Estimated by a model fitted to DFT

When I4/mmm OsAl2(001) on P-6m2 GaSe(0001) is calculated with ML-r2SCAN+rVV10, the interfacial work of separation is 0.65 J m-2.